Surrogate-model predictions

With surrogate r²SCAN+rVV10, we obtain for orthorhombic BaSiN$_{2}$(010) covered by pyroxene-type BiGaO$_{3}$(001) a work of separation of 0.59 J/m².
Calculations on orthorhombic BaB$_{2}$Se$_{6}$(001) covered by tetragonal thulium oxyiodide (001) with surrogate r²SCAN+rVV10 yield a work of separation of 0.2 J/m².
Calculations on CsCl-type TmTl(100) covered by β-Mo$_{2}$N(001) with surrogate r²SCAN+rVV10 yield a work of separation of 3.02 J/m².
Calculations on P-3m1 Co2AlSi2(11-20) on Pnma CaSnO3(001) with surrogate r²SCAN+rVV10 (remark: this method failed a lab check: work of separation) yield a work of separation of 1.87 J/m².
Calculations on Ba(110) on Na2O(111) (antifluorite structure) with surrogate r²SCAN+rVV10 (remark: this method failed a lab check: a work of adhesion's change between two substrates) yield a work of separation of 0.42 J/m².
Calculations on spinel cobalt(II,III) oxide (100) covered by perovskite Ti$_{3}$AlC(100) with surrogate r²SCAN+rVV10 (remark: this method failed a lab check: work of separation) yield a work of separation of 6.89 J/m².
With surrogate r²SCAN+rVV10, we obtain for hexagonal silicon nitride (10$\bar{1}$0) covered by orthorhombic indium monosulfide (010) a work of separation of 1.39 J/m².
With surrogate r²SCAN+rVV10, we obtain for rhombohedral Ba$_{2}$BiSbO$_{6}$(01$\bar{1}$2) covered by stannite Cu$_{2}$CdSnTe$_{4}$(001) a work of separation of 0.78 J/m².
Calculations on tantalum nitride (11$\bar{2}$0) (P$\bar{6}$m2) covered by orthorhombic trinickel boride (010) with surrogate r²SCAN+rVV10 yield a work of separation of 4.32 J/m².
Calculations on rhodium(001)/C54-structured titanium disilicide (001) with surrogate r²SCAN+rVV10 (remark: this method has passed no lab check, and failed one on pairs that react) yield a work of separation of 5.34 J/m².
Calculations on cubic niobium-tin(110) covered by tetragonal CoPt(100) with surrogate r²SCAN+rVV10 yield a work of separation of 4.98 J/m².
With surrogate r²SCAN+rVV10, we obtain for trigonal titanium ditelluride (0001) covered by L12 ScRh$_{3}$(111) a work of separation of 1.85 J/m².
With surrogate r²SCAN+rVV10, we obtain for orthorhombic SrNbO$_{3}$(010) covered by hcp erbium(10$\bar{1}$0) a work of separation of 2.81 J/m².
With surrogate r²SCAN+rVV10, we obtain for monoclinic tantalum triselenide (10$\bar{2}$) covered by B2 YAg(110) a work of separation of 1.97 J/m².
With surrogate r²SCAN+rVV10, we obtain for bcc vanadium(110) covered by cubic LuMg(100) a work of separation of 3.18 J/m².
Calculations on copper(001)/palladium monosilicide (011) with surrogate r²SCAN+rVV10 (remark: this method has passed no lab check, and failed one on pairs that react) yield a work of separation of 2.8 J/m².
Calculations on Pnma IrSi(101) on Fm-3m CoSi2(111) with surrogate r²SCAN+rVV10 yield a work of separation of 3.23 J/m².
Calculations on hexagonal gallium nitride (11$\bar{2}$0) covered by cubic lithium bromide (110) with surrogate r²SCAN+rVV10 yield a work of separation of 0.8 J/m².
Calculations on Pnma LaInO3(110) on P3121 GeO2(10-10) with surrogate r²SCAN+rVV10 yield a work of separation of 2.11 J/m².
With surrogate r²SCAN+rVV10, we obtain for chalcopyrite magnesium germanium arsenide (110) covered by 4H-CdBr$_{2}$(0001) [4H polytype] a work of separation of 0.15 J/m².
Calculations on α-CdP$_{2}$(100) covered by cubic Laves phase PrPt$_{2}$(110) with surrogate r²SCAN+rVV10 (remark: this method failed a lab check: work of separation) yield a work of separation of 1.87 J/m².
With surrogate r²SCAN+rVV10, we obtain for trigonal lanthanum oxysulfide (0001) covered by AlB2-type yttrium disilicide (10$\bar{1}$1) (remark: this method failed a lab check: work of separation) a work of separation of 0.91 J/m².
Calculations on P213 PtAl(100) on Pnma SrY2O4(001) with surrogate r²SCAN+rVV10 (remark: this method failed a lab check: work of separation) yield a work of separation of 1.58 J/m².
Calculations on 4H SiC(11-20) on Pca21 ZrO2(100) with surrogate r²SCAN+rVV10 yield a work of separation of 3.63 J/m².
With surrogate r²SCAN+rVV10, we obtain for tetragonal bismuth oxytelluride (112) covered by cubic yttrium phosphide (100) (remark: this method failed a lab check: work of separation) a work of separation of 0.72 J/m².
With surrogate r²SCAN+rVV10, we obtain for fluorite-type nickel disilicide (111) covered by L10 platinum manganese (110) a work of separation of 3.24 J/m².
With surrogate r²SCAN+rVV10, we obtain for NaTl-type LiGa(111) covered by orthorhombic hafnium disilicide (001) a work of separation of 1.32 J/m².
Calculations on Fd-3m LuRh2(110) on Ia-3 Dy2O3(110) with surrogate r²SCAN+rVV10 (remark: this method failed a lab check: work of separation) yield a work of separation of 1.91 J/m².
Calculations on tetragonal boron arsenate (100) covered by α-Po(100) with surrogate r²SCAN+rVV10 (remark: this method failed a lab check: work of separation) yield a work of separation of 0.36 J/m².
With surrogate r²SCAN+rVV10, we obtain for α-Ti$_{2}$Se(100) covered by B2 YAg(100) a work of separation of 2.78 J/m².
Calculations on cubic gallium antimonide (100) covered by cubic Mg$_{3}$NF$_{3}$(100) with surrogate r²SCAN+rVV10 yield a work of separation of 1.03 J/m².
Calculations on β′-NbRu(101) covered by C15 HfMo$_{2}$(111) with surrogate r²SCAN+rVV10 yield a work of separation of 5.13 J/m².